R-3m PtCoO2(01-12) on P3m1 CuScS2(11-20) / ML-r2SCAN+rVV10 (remark: this method failed a lab check) / interfacial work of separation: 1.22 J/m²
Cs2TeBr6(100)/PtS(101) / ML-r2SCAN+rVV10 (remark: this method failed a lab check) / interfacial work of separation: 0.36 J/m²
YB12(111)/Ba3P14(10-1) / ML-r2SCAN+rVV10 (remark: this method failed a lab check) / interfacial work of separation: 1.41 J/m²
Ta(110)/Au(111) / ML-r2SCAN+rVV10 (remark: this method failed a lab check) / interfacial work of separation: 4.01 J/m²
cubic CdS(100)/BeO(10-10) / ML-r2SCAN+rVV10 (remark: this method failed a lab check) / interfacial work of separation: 0.53 J/m²
P4/nmm NaMgAs(001) on Fm-3m MgSe(100) / ML-r2SCAN+rVV10 (remark: this method failed a lab check) / interfacial work of separation: 0.43 J/m²
ZnGeP2(110)/Ta5Si3(101), fit 2 / ML-r2SCAN+rVV10 (remark: this method failed a lab check) / interfacial work of separation: 2.72 J/m²
Sn(110)/Ca3PN(110) / ML-r2SCAN+rVV10 (remark: this method failed a lab check) / interfacial work of separation: 1.26 J/m²